Properties predicted by machine learning for real and hypothetical materials

When a dilute Mo solute in Cr (Im-3m) is calculated with ML-r²SCAN, the heat of solution from its element is 0.59 eV.

We ran ML-r2SCAN+rVV10 on a dilute La solute in Sb (R-3m) and found that its heat of solution from its element is -1.26 eV.

We ran ML-r²SCAN on a dilute Mn solute in Ir (Fm-3m) and found that its heat of solution from its element is -0.92 eV.

When a dilute Cr solute in Zn (P63/mmc) is calculated with ML-r²SCAN, the heat of solution from its element is 0.49 eV.

When a dilute Y solute in Nb (Im-3m) is calculated with ML-r²SCAN, the heat of solution from its element is 1.49 eV.

When Ag in dilute solid solution in bismuth (Bi) (R-3m) is calculated with ML-r2SCAN+rVV10, the heat of solution from its element is 1.09 eV.

We ran ML-r²SCAN on Cu in dilute solid solution in bcc molybdenum and found that its heat of solution from its element is 1.12 eV.